Machine-learning estimates, not calculations

According to surrogate r2SCAN+rVV10, P63/mmc PdTe(10-10) on Cmcm Fe3Al2Si4(010) has a separation work of 2.4 J m-2. At the surrogate r2SCAN+rVV10 level, Ca(001) on Mo2C(110) (ζ-Fe2N structure) (remark: this method has passed no lab check, and failed one on pairs that react) shows an ideal work of separation (W_sep) of 2.5 J m-2. According to surrogate r2SCAN+rVV10, Pm-3m TiTc(100) on P4/mmm FePt(001) has a separation work of 5 J m-2. At the surrogate r2SCAN+rVV10 level, P4/mmm BaNb4O6(001) on Fm-3m CrN(100) (remark: this method failed a lab check: work of separation) shows a separation work of 2.7 J m-2. According to surrogate r2SCAN+rVV10, F-43m AlAs(110) on Cmcm TlI(001) has a separation work of 0.5 J m-2. At the surrogate r2SCAN+rVV10 level, Pm-3m VIr3(111) on I4/mcm V5Si3(101) shows a separation work of 5.2 J m-2. At the surrogate r2SCAN+rVV10 level, Fm-3m Ni(111) on I-4 Ni3P(100) shows a separation work of 3.8 J m-2. According to surrogate r2SCAN+rVV10, Fd-3m LiZn(111) on I4/mcm CuAl2(101) has a separation work of 1.8 J m-2. At the surrogate r2SCAN+rVV10 level, a Ce(111)/HfC(110) stack (remark: this method has passed no lab check, and failed one on pairs that react) shows an ideal work of separation (W_sep) of 4.1 J m-2. At the surrogate r2SCAN+rVV10 level, Fm-3m Co2FeAl(111) on Pm-3m YZn(100) shows a separation work of 3.9 J m-2. At the surrogate r2SCAN+rVV10 level, P-31c Ti3O(0001) on Imm2 Cu2SnTe3(010) shows a separation work of 2.5 J m-2. At the surrogate r2SCAN+rVV10 level, P63/mmc Hf(10-11) on I4/mcm Ta2B(101) shows a separation work of 4.3 J m-2. According to surrogate r2SCAN+rVV10, Fd-3m ZrW2(110) on P-421m BaTe3(001) (remark: this method failed a lab check: work of separation) has a separation work of 2.7 J m-2. According to surrogate r2SCAN+rVV10, I41/amd Mo2N(100) on P-6m2 ZrTe(11-20) has a separation work of 2.1 J m-2. According to surrogate r2SCAN+rVV10, I41/amd Mo2N(100) on P-31c Ti3O(0001) has a separation work of 4.8 J m-2. At the surrogate r2SCAN+rVV10 level, Pbcn AlTaO4(010) on P63/m LaBr3(11-20) shows a separation work of 0.3 J m-2. At the surrogate r2SCAN+rVV10 level, P4/mcc NbTe4(100) on Pm-3m TmAu(110) shows a separation work of 1.6 J m-2. According to surrogate r2SCAN+rVV10, a TiN(001)/ZnWO4(010) stack (remark: this method failed a lab check: a work of adhesion's change between two substrates) has an ideal work of separation (W_sep) of 0.9 J m-2. At the surrogate r2SCAN+rVV10 level, Pm-3m TbHg(110) on Pnma GeSe(001) (remark: this method failed a lab check: work of separation) shows a separation work of 1.8 J m-2. According to surrogate r2SCAN+rVV10, P63/mmc NiSb(0001) on I41/amd YSi2(001) has a separation work of 3.3 J m-2. At the surrogate r2SCAN+rVV10 level, C2/m Ti8Se3(001) on I-42d CuGaSe2(110) (remark: this method failed a lab check: work of separation) shows a separation work of 2 J m-2. According to surrogate r2SCAN+rVV10, C2/m Ti8Se3(001) on I41/amd MoB(001) has a separation work of 3.6 J m-2. According to surrogate r2SCAN+rVV10, Imm2 Cu2SnTe3(010) on P63/mmc Hf(10-11) has a separation work of 2.4 J m-2. At the surrogate r2SCAN+rVV10 level, R-3m Ti5Al2C3(0001) on Fm-3m Co2MnSn(111) shows a separation work of 4.7 J m-2. According to surrogate r2SCAN+rVV10, P-31m Ta2N(11-2-1) on I-42d CuGaTe2(110) (remark: this method failed a lab check: work of separation) has a separation work of 2 J m-2. At the surrogate r2SCAN+rVV10 level, Pm-3m VTc(100) on Fm-3m BaS(100) (remark: this method failed a lab check: work of separation) shows a separation work of 1.5 J m-2. According to surrogate r2SCAN+rVV10, Fm-3m Cu(110) on Pm-3m TiIr3(110) has a separation work of 4 J m-2. According to surrogate r2SCAN+rVV10, Pm-3m CoGa(110) on P63/mmc VP(10-10) has a separation work of 2.8 J m-2. According to surrogate r2SCAN+rVV10, a Sn(100)/Sr-ended SrZrO3(010) stack (remark: this method failed a lab check: a work of adhesion's change between two substrates) has an ideal work of separation (W_sep) of 0.7 J m-2. According to surrogate r2SCAN+rVV10, Pna21 MgGeN2(010) on F-43m ZnS(100) has a separation work of 1.7 J m-2. According to surrogate r2SCAN+rVV10, Fd-3m YIr2(100) on P63/mmc MnAs(10-10) has a separation work of 2.8 J m-2. According to surrogate r2SCAN+rVV10, Pm-3m HfRu(100) on Pnma Cr3C(011) has a separation work of 5.1 J m-2.